Calculated results with some random noise added

| Formula | Space group | System | Theory | Result |
|---|---|---|---|---|
| 4H-SiC | - | Be_Si-Cl_C pair | approximate HSE06 | binding energy (positive if they attract) (Be_Si(-2) + Cl_C(+1) → Be_Si–Cl_C(-1)) 3.04 eV |
| HfO2 | Pca21 | interstitial Br atom in the +1 charge state, polar orthorhombic | approximate r2SCAN | rate-limiting migration barrier (along [1 0 0]) 1.01 eV |